Properties predicted by machine learning for possibly hypothetical materials (not simulated directly)

## Mo (110)/BaF$_2$ (110) interface
ML-r2SCAN+rVV10 results
remark: this method failed a lab check
work of separation: 0.55 J/m²

## Mg(0001) on LiAlO2(100) (γ-LiAlO2 structure)
ML-r2SCAN+rVV10 results
remark: this method failed a lab check
work of separation: 0.31 J/m²

## Sr(111) on Al2O3(01−12) (corundum structure)
ML-r2SCAN+rVV10 results
remark: this method failed a lab check
work of separation: 1.22 J/m²

## Al3Sc(111) on YVO4(100) (zircon structure)
ML-r2SCAN+rVV10 results
remark: this method failed a lab check
work of separation: 0.97 J/m²

## CuAu (101)/HfC (001) interface
ML-r2SCAN+rVV10 results
remark: this method failed a lab check
work of separation: 2.22 J/m²

## W (110)/ZrSiO$_4$ (100) interface
ML-r2SCAN+rVV10 results
remark: this method failed a lab check
work of separation: 1.37 J/m²

## Ir(111) on B-ended ReB2(0001) (rhenium diboride structure)
ML-r2SCAN+rVV10 results
remark: this method failed a lab check
work of separation: 3.54 J/m²

## Zn (0001)/Ti-terminated Ti$_2$AlC (0001) interface
ML-r2SCAN+rVV10 results
remark: this method failed a lab check
work of separation: 3.52 J/m²

## W (110)/Mo-terminated SrMoO$_3$ (001) interface
ML-r2SCAN+rVV10 results
remark: this method failed a lab check
work of separation: 3.29 J/m²

## Cu3Au(111) on TaN-ended Ta2N(10−11) (ε-Fe2N structure)
ML-r2SCAN+rVV10 results
remark: this method failed a lab check
work of separation: 2.46 J/m²

## Ir(001) on AlF3(10−10) (rhombohedral trifluoride structure)
ML-r2SCAN+rVV10 results
remark: this method failed a lab check
work of separation: 0.26 J/m²

## Ce (111)/quartz-type GeO$_2$ (0001) interface
ML-r2SCAN+rVV10 results
remark: this method failed a lab check
work of separation: 2.64 J/m²

## Au (001)/Pd-terminated PdCoO$_2$ (0001) interface
ML-r2SCAN+rVV10 results
remark: this method failed a lab check
work of separation: 3.46 J/m²

## TiN (001)/LiYF$_4$ (112) interface
ML-r2SCAN+rVV10 results
remark: this method failed a lab check
work of separation: 0.65 J/m²

## Ru (0001)/Mo$_2$C (101) interface
ML-r2SCAN+rVV10 results
remark: this method failed a lab check
work of separation: 4.55 J/m²

## Au(111) on NiSi(011) (MnP structure)
ML-r2SCAN+rVV10 results
remark: this method failed a lab check
work of separation: 2.49 J/m²

## Tl (0001)/LaAlO$_3$ (11$\bar{2}$0) interface
ML-r2SCAN+rVV10 results
remark: this method failed a lab check
work of separation: 0.54 J/m²

## La (111)/TiSi (210) interface
ML-r2SCAN+rVV10 results
remark: this method failed a lab check
work of separation: 2.45 J/m²

## Re(0001) on Si-ended Mo3Si(110) (A15 structure)
ML-r2SCAN+rVV10 results
remark: this method failed a lab check
work of separation: 4.43 J/m²

## V (110)/Mo$_5$Si$_3$ (101) interface
ML-r2SCAN+rVV10 results
remark: this method failed a lab check
work of separation: 5.05 J/m²

## Pt (111)/quartz-type GeO$_2$ (0001) interface
ML-r2SCAN+rVV10 results
remark: this method failed a lab check
work of separation: 0.45 J/m²

## Cd (0001)/W$_2$B (101) interface
ML-r2SCAN+rVV10 results
remark: this method failed a lab check
work of separation: 2.57 J/m²

## Ru(0001) on BaF2(110) (fluorite structure)
ML-r2SCAN+rVV10 results
remark: this method failed a lab check
work of separation: 0.48 J/m²

## Ir (001)/Ta$_3$N$_5$ (011) interface
ML-r2SCAN+rVV10 results
remark: this method failed a lab check
work of separation: 2.44 J/m²